Source of all values: a machine-learned model estimating the named method's output, not calculations or measurements. Some random noise has been added.

This section concerns one C atom in an interstitial position at the buried interface of BaGe6 (relaxed from COD 4341768)-covered Si(110) (remark: an idealized interface), whose segregation energy (minimum dopant energy over interface sites minus its energy within the semiconductor) in ML-predicted r2SCAN is -1.06 eV.
Our ML-predicted HSE06 estimate of the binding energy (energy released when two neutral defects form a neutral pair) for Cr substituting for Si directly beside the Pt interstitial in SiGe is 2.0 eV.
With the ML-predicted r2SCAN functional, the solute segregation energy (energy with the dopant at its preferred interface site less that with it in the semiconductor) for a single As atom replacing Si at the interface of Si(110) with an overlayer of LaGe (remark: an idealized interface) works out to -1.5 eV.
Using ML-predicted r2SCAN, we find that the interfacial work of separation (both surfaces relaxed, impurity retained by the one that binds it more strongly) for the interface between Y(0001) and rock salt-type HfC(001) containing Si at a dose of 5.6e14 cm^-2 (remark: not checked against measurements) is 1.8 J/m2.
In the case of the vacancy-dopant cluster B4V in germanium with one Co atom in an interstitial position attached, the incremental binding energy (separate cluster and interstitial minus the combined complex, all neutral) from ML-predicted HSE06 is 2.30 eV.
Within ML-predicted r2SCAN, the interface segregation energy (lowest-energy interface site minus semiconductor bulk site) for one Hf atom in an interstitial position at an interface site in the Hf2Ni/Si(001) stack (remark: an idealized interface) comes to -3.3 eV.
Method: ML-predicted r2SCAN; property: dopant segregation energy; structure: an extra Ti atom between lattice sites placed at the NiAs2-on-Si(001) interface (remark: an idealized interface); value: about -2.42 eV.
Entry for Na(110) deposited over F at 1.88 monolayer coverage on N-ended TaN(11-21) (ε-TaN structure) (remark: not checked against measurements): ML-predicted r2SCAN work of separation (relaxed separated slabs minus the joined interface, per unit area, with the impurity on its preferred side) = about 1.1 J/m2.
Within the ML-predicted HSE06 approximation, the pair binding energy (energy of the isolated neutral defects minus that of the neutral pair) for a pair of adjacent defects in Si (Fd-3m) comprising vanadium at a site normally held by Si and a single Ag interstitial takes the value about 1.1 eV.
For B at a site normally held by Ga with a vacancy on the Ga sublattice as its nearest neighbour in InGaZnO4, ML-predicted HSE06 gives the defect-pair binding energy (all species neutral, positive for attraction) as 0.8 eV.
For the ScRh/Si(001) interface with interstitial Cu (remark: an idealized interface), the interfacial segregation energy (energy at the preferred interface site, taking the semiconductor interior as zero) expected from ML-predicted r2SCAN is -1.2 eV.
Next is a single Bi atom replacing Ge as a nearest neighbour of the Br-on-O substitution in rutile GeO2 (remark: all defects neutral), where ML-predicted HSE06 puts the binding energy at 0.1 eV.
If you need the best-site segregation energy for B occupying one Ge site where Sc meets Ge(110) (remark: an idealized interface), ML-predicted r2SCAN gives -0.60 eV.
For substitutional Pt paired with interstitial Mn at nearest-neighbour distance in silicon (remark: all defects neutral), the ML-predicted HSE06 defect-pair binding energy is 1.8 eV.
The cumulative binding energy obtained with ML-predicted HSE06 for the AlIn3V complex in Ge (Fd-3m) (remark: all defects neutral) is about 3.78 eV.
Result for substitutional Li on the Ge site with the Nb-on-Ge substitution as its nearest neighbour in Ge (Fd-3m), ML-predicted HSE06 level, pair binding energy (energy of the isolated neutral defects minus that of the neutral pair): about 2.5 eV.
For a system consisting of the nearest-neighbour pair of Ba on the Al sublattice and a single Sc interstitial in rhombohedral LaAlO3, the ML-predicted HSE06 pair binding energy (energy of the isolated neutral defects minus that of the neutral pair) is 5.4 eV.
